Machine-learning estimates, not calculations

Crystal; Theory; Remark; Work of separation W_sep [J/m^2]
hexagonal NbN(10-10)/orthorhombic SrZrO3(001) stack; ML-predicted r2SCAN+rVV10; this method failed a lab check: work of separation; 1.3
PdCoO2(0001)/AlInN2(010) [wurtzite (10-10)] stack; ML-predicted r2SCAN+rVV10; this method failed a lab check: work of separation; 3.3